Estimates, from a fitted model

# ML-estimated a-axis length [Å]; ML-estimated formation enthalpy [eV/at.]; ML-estimated highest Γ-point phonon frequency [wavenumbers]; ML-estimated thermal conductivity κ [W/(m K)]
Au2Ho2Zn [P4/mbm] 7.8 -0.77 173 14
TmAgBi2 [P4/nmm] 4.28 -0.49 140 26
Hf0.85Zr0.15S2 [P-3m1] 3.83 -1.8 343 5.3
KNbSeO6 [Fd-3m] 9.0 -1.9 995 2.0
CdTl4Te3 [I4/mcm] 8.6 -0.32 140 0.42
Zr5Ge2.76Ru0.24 [P63/mcm] 8.1 -0.9 286 10
TiSeO [P-3m1] 3.57 -2.2 565 4.1
BaDyInCuO5 [P4mm] 3.96 -2.5 651 3.6